Machine-learning estimates, not calculations

* Pnma Sb2S3(100) on F-43m ScPdSb(110): surrogate r²SCAN+rVV10 work of separation W_sep 1 J m⁻²
* Ir(111) (Fm-3m)/ZnAl2S4(111) (Fd-3m): surrogate r²SCAN+rVV10 (remark: this method failed a lab check: work of separation) work of separation W_sep 1.9 J m⁻²
* Au(100) (Fm-3m)/Y5Ge3(10-10) (P63/mcm): surrogate r²SCAN+rVV10 work of separation W_sep 3.31 J m⁻²
* K(110)–polar orthorhombic hafnia-type ZrO2(110) interface: surrogate r²SCAN+rVV10 (remark: this method failed a lab check: a work of adhesion's change between two substrates) work of separation W_sep 0.61 J m⁻²